Approximate values from a learned model for materials that may not exist (not simulated directly)

We ran ML-r2SCAN+rVV10 on tetragonal NbP (101) with a fcc Pd (111) overlayer, lattice match 2 (remark: this method failed a lab check) and found that its work of separation is 3.93 J/m². We ran ML-r2SCAN+rVV10 on a (211)-oriented surface of Ca1 Cu1 Fe1 Sr1 (#62) and found that its E_vac − E_F is 2.84 eV.